crystal & space group & case & theory & remark & result \\
\hline
SnHf3La2O11 & P3m1, no. 156 & - & ML-HSE06 & - & predicted band-gap energy 5.41 eV \\
tetragonal CuAlSe2(110)/tetragonal AgGaSe2(101) & - & - & ML-r2SCAN+rVV10 with HSE06 band edges & - & valence-band offset (CuAlSe2 minus AgGaSe2) 0.09 eV \\
bilayer TaCoTe4 & - & - & ML-r2SCAN+rVV10 & this method failed a lab check & W_sep 0.357 J/m² \\
GaCo4Ag3 & R3m, no. 160 & - & ML-r2SCAN & - & ħω_p 5.76 eV \\
NbZr16Pb15O48 & P1, no. 1 & - & ML-r2SCAN & - & formation enthalpy -2.73 eV per atom \\
GdSi on Cd2SeTe(001) & - & - & ML-r2SCAN & - & interfacial energy -0.63 J/m² \\
Zn2HgMgSe4 & I-42m, no. 121 & H_{i} defect & an ML model of the study of a defect (r2SCAN+rVV10, against HSE06's band edges) & further charges may be stable & ΔH_f of the defect at E_F = E_VBM + E_g/2 in its most favorable growth limit 1.43 eV \\
amorphous Al49Si29La22 oxide & - & - & ML-r2SCAN & a learned potential made the glass & predicted E_g (with band tails) 4.30 eV \\
RbKAu4P2 & I-4m2 & Sr on Rb's site & ML-r2SCAN with HSE06 band edges & further charges may be stable & trap level E_t − E_v (+/0) 1.17 eV \\
AlAgTe2 & Fdd2, no. 43 & - & ML-r2SCAN+rVV10 & - & direction-averaged phonon thermal conductivity of the isotopically pure crystal at 300 K from the Boltzmann transport equation with r2SCAN 1.07 W/m-K \\
crystalline In/a-Al2O3 gate stack & - & - & ML-r2SCAN & a learned potential made the glass; this method failed a lab check & gate electrode EWF 3.95 eV \\
V in Pt at 450 K & - & - & ML-r2SCAN & - & grain boundary segregation free energy -0.01 eV \\